1. triclinic MnBi4Cu3W8O32 (0 1 3) (P-1, #2): ML-r²SCAN surface energy 0.52 J/m2
2. HgIn(01-12) deposited on Bi2O2Se(101): ML-r2SCAN+rVV10 with HSE06 band edges (remark: this method failed a lab check) electron barrier -0.54 eV
3. monoclinic Sr4Ta2W3N6O9 (1 0 0) (P2_1/c, #14), from the bulk band edges: ML-HSE ionization potential 5.98 eV
4. rhombohedral Ni4TeMo3O16 (R-3m, #166), molybdenum vacancy: ML-HSE (remark: further charges may be stable) transition level above valence band (+1/0) 1.65 eV
5. amorphous SiO2/HfO2 interface modified by an oxide layer of 75 at.% Ce and 25 at.% Nd on a cation basis: ML-r²SCAN (remark: a learned potential made the glass; this method failed a lab check; the HfO2 is largely crystalline) threshold shift -0.490 V
6. triclinic Y8Cd2As2Se11 (P-1, #2): ML-r2SCAN+rVV10 formation energy -1.87 eV/atom
7. cubic Th4Ni2O (Fd-3m, #227), oxygen diffusion via vacancies, path: the easiest: ML-r2SCAN on a learned potential's paths migration barrier 2.34 eV
8. XeF4(10-2) on a Si(100) substrate, coincidence cell 4: ML-r2SCAN+rVV10 with HSE06 band edges valence offset (film less substrate) -2.18 eV
9. orthorhombic RbTi2Tl2Cu3S7 (Cmcm, #63): ML-r²SCAN (remark: without LO-TO splitting) highest zone-center phonon 433 cm-1
10. orthorhombic AlPoAt (Pnma, #62), cadmium atom occupying an aluminum lattice site: an ML model of the study of a defect (r2SCAN+rVV10, against HSE06's band edges, with one trapped carrier's self-interaction removed) (remark: further charges may be stable) defect's formation energy in mid-gap, under the growth that favours it 0.38 eV
11. hexagonal ZrCrB (P-62m, #189): ML-r²SCAN mean linear thermal expansion at 300 K 7.1 ppm/K
12. Si0.45Ge0.38Nb0.17O2.08 glass: ML-r2SCAN with HSE06's shift (remark: a learned potential made the glass; this method failed a lab check) estimated Tauc gap 5.08 eV
13. Pbca HfO2(010) on P63/mmc LiO(10-12), fit 2: ML-r2SCAN+rVV10 with HSE06 band edges valence offset (film less substrate) -0.88 eV
14. Si1−xGex (x = 0.84375)/ZnxMg1−xS (x = 0.625) heterostructure on GaAs(001): ML-HSE06 + SOC (remark: this method failed a lab check) electron barrier from the first layer into the second 0.13 eV
15. Ca3Ge9Te8S4 (Pm): ML-HSE estimated band gap 0.91 eV
16. La0.55Nb0.35Zn0.1O1.8 glass: ML-r2SCAN+rVV10 (remark: a learned potential made the glass) formation energy -3.33 eV/atom